Estimated by a model fitted to DFT

Crystal; Space group; Case; Functional; Result
monoclinic Ga2O3; -; W–In defect pair (WGa–InGa); surrogate hybrid DFT (HSE06); pairing energy (energy released on pairing) for neutral defects -0.01 eV
CuAu-I ordered InGaAs2; No. 115; H–Y defect pair (H_i–Y_Ga), ordered alloy; estimated hybrid DFT (HSE06); pairing energy (energy released on pairing) for Y_Ga^0 + H_i^+1 -> (Y_Ga-H_i)^+1 0.25 eV
α-Al2O3; -; Cu–As defect pair (CuAl–AsAl); surrogate hybrid DFT (HSE06); pairing energy (energy released on pairing) for neutral defects 4.24 eV
monoclinic ZrO2; -; Ta–Nb defect pair (TaZr–NbZr); ML-estimated hybrid DFT (HSE06); pairing energy (energy released on pairing) for neutral defects 0.39 eV
quartz (SiO2); No. 154; F–Cu defect pair (F_i–Cu_i); ML-estimated hybrid DFT (HSE06); pairing energy (energy released on pairing) for neutral defects 5.87 eV
2H-WS2; -; Ga–Ga defect pair (GaW–GaW); ML-predicted hybrid DFT (HSE06); pairing energy (energy released on pairing) for neutral defects 0.24 eV
2H-MoS2; No. 194; O–Cl defect pair (O_i–Cl_i); ML-predicted hybrid DFT (HSE06); pairing energy (energy released on pairing) for Fermi energy at the conduction band edge 0.42 eV
zinc-blende GaP; -; Cd–C defect pair (CdGa–CP); ML-predicted hybrid DFT (HSE06); pairing energy (energy released on pairing) for Fermi energy at the valence band edge 0.02 eV
InGaZnO4; P2/m; As on In's site next to Zn on Ga's site, an ordered alloy; ML-predicted hybrid DFT (HSE06); pairing energy (energy released on pairing) for As_In^+2 + Zn_Ga^-1 -> (As_In-Zn_Ga)^+1 0.73 eV
diamond-cubic Ge; Fd-3m; As on Ge's site next to Se on Ge's site; surrogate hybrid DFT (HSE06); pairing energy (energy released on pairing) for As_Ge^+1 + Se_Ge^+2 + 2 e⁻ -> (As_Ge-Se_Ge)^+1 0.42 eV
zinc-blende CdTe; No. 216; Fe–Be defect pair (Fe_i–Be_Cd); ML-predicted hybrid DFT (HSE06); pairing energy (energy released on pairing) for Be_Cd^0 + Fe_i^+1 -> (Be_Cd-Fe_i)^+1 0.16 eV
monoclinic HfO2; -; La–In defect pair (LaHf–InHf); surrogate hybrid DFT (HSE06); pairing energy (energy released on pairing) for In_Hf^+1 + La_Hf^0 -> (In_Hf-La_Hf)^+1 1.25 eV
β-Si3N4; No. 176; Na–Be defect pair (Na_i–Be_Si); surrogate hybrid DFT (HSE06); pairing energy (energy released on pairing) for Be_Si^-2 + Na_i^+1 -> (Be_Si-Na_i)^-1 1.98 eV
ZrSiO4; No. 141; Nb–Fe defect pair (NbSi–FeSi); ML-hybrid DFT (HSE06); pairing energy (energy released on pairing) for Fe_Si^+1 + Nb_Si^+1 -> (Fe_Si-Nb_Si)^+2 -0.1 eV
wurtzite GaN; -; F–Br defect pair (F_i–Br_N); ML-predicted hybrid DFT (HSE06); pairing energy (energy released on pairing) for Br_N^+2 + F_i^-1 -> (Br_N-F_i)^+1 1.34 eV
α-quartz GeO2; No. 152; interstitial vanadium atom neighboring a substitutional F impurity at the O site; surrogate hybrid DFT (HSE06); pairing energy (energy released on pairing) for F_O^0 + vanadium_i^+1 -> (F_O-vanadium_i)^+1 1.86 eV
zinc-blende AlAs; F-43m; Cl on As's site next to interstitial O; ML-hybrid DFT (HSE06); pairing energy (energy released on pairing) for Cl_As^+2 + O_i^0 -> (Cl_As-O_i)^+2 0.38 eV
zinc-blende ZnSe; -; F–Li defect pair (F_i–Li_Zn); surrogate hybrid DFT (HSE06); pairing energy (energy released on pairing) for Fermi energy at the conduction band edge -0.2 eV
Si2N2O; Cmc21; Ba on Si's site next to O on N's site; ML-hybrid DFT (HSE06); pairing energy (energy released on pairing) for Ba_Si^0 + O_N^+1 -> (Ba_Si-O_N)^+1 2.06 eV
bixbyite Sc2O3; -; F–P defect pair (F_i–P_Sc); estimated hybrid DFT (HSE06); pairing energy (energy released on pairing) for P_Sc^0 + F_i^-1 -> (P_Sc-F_i)^-1 0.62 eV
HfZrO4; No. 7; vacancy–Sr defect pair (VZr–SrZr), ordered alloy; ML-estimated hybrid DFT (HSE06); pairing energy (energy released on pairing) for neutral defects 1.73 eV
cubic diamond (C); -; Te–Mg defect pair (TeC–MgC); surrogate hybrid DFT (HSE06); pairing energy (energy released on pairing) for Mg_C^-2 + Te_C^0 -> (Mg_C-Te_C)^-2 2.16 eV
hafnon (HfSiO4); -; Mg–Ga defect pair (MgHf–GaSi); surrogate hybrid DFT (HSE06); pairing energy (energy released on pairing) for Ga_Si^-1 + Mg_Hf^0 -> (Ga_Si-Mg_Hf)^-1 0.63 eV
cubic Y2O3; -; Zr–S defect pair (ZrY–SO); ML-hybrid DFT (HSE06); pairing energy (energy released on pairing) for S_O^0 + Zr_Y^0 -> (S_O-Zr_Y)^0 0.57 eV